Task: estimate the ML-r²SCAN result for amorphous Lu41Zr30In29 oxide (remark: a learned potential made the glass).
Answer: zero-frequency dielectric constant 18.1